Machine-learning estimates, not calculations

Within ML-estimated r2SCAN+rVV10, Hf(0001) on Li2SiO3(100) (lithium metasilicate structure) (remark: this method failed a lab check: a work of adhesion's change between two substrates) is found to have a work of separation of 0.97 J/m^2. RuB$_{2}$(110) [Pmmn]/Bi$_{2}$TeO$_{5}$(100) [Aem2] was studied in ML-estimated r2SCAN+rVV10 (remark: this method failed a lab check: work of separation), where its work of separation equals 1.35 J/m^2. Within ML-estimated r2SCAN+rVV10, Hf$_{5}$Te$_{4}$(110) [I4/m]/Ni$_{2}$Ge(001) [Pnma] is found to have a work of separation of 2.32 J/m^2. Within ML-estimated r2SCAN+rVV10, Cr$_{2}$AlC(0001) [P6$_{3}$/mmc]/Re(10$\bar{1}$1) [P6$_{3}$/mmc] is found to have a work of separation of 6.36 J/m^2.